According to ML-DD-RSH-CAM, the O vacancy (V$_\text{O}$) in YZrO$_{2}$N (#9) (remark: further charges may be stable) has an acceptor level (0/-) above E$_{v}$ of 4.2 eV. According to ML-HSE06, Sr$_{24}$Cr$_{7}$WO$_{48}$ (#8) has an estimated energy gap of 1.6 eV. According to ML-r²SCAN+U, SrMgB$_{2}$Ti$_{2}$(PO$_{4}$)$_{6}$ (#146) has a shear modulus of 53 GPa. According to ML-r²SCAN with HSE06 band edges, a HfSi$_{2}$/ZnO(000$\bar{1}$) Schottky junction (remark: this method failed a lab check) has a barrier height Φ$_{Bn}$ of 0.2 eV. According to ML-r²SCAN+rVV10, Mn$_{12}$H$_{14}$N$_{2}$S$_{6}$ (#2) has a bulk modulus B of 42 GPa. At the ML-r²SCAN level, the neutral Se vacancy (V$_\text{Se}$) in TiWSe (#129) (Se-rich conditions) shows a formation energy E$_{f}$ of 3.4 eV. At the ML-r²SCAN level, a film of RuW on a-HfO$_{2}$ (remark: a learned potential made the glass) shows an unrelaxed work of separation of 2.5 J m-2. At the ML-r²SCAN+rVV10 with HSE06 band edges level, a monoclinic HfZrO$_{4}$(001) [ferroelectric hafnia (100)]/cubic BaSnO$_{3}$(100) heterostructure shows a valence-band edge of HfZrO$_{4}$ above that of BaSnO$_{3}$ of -0.4 eV.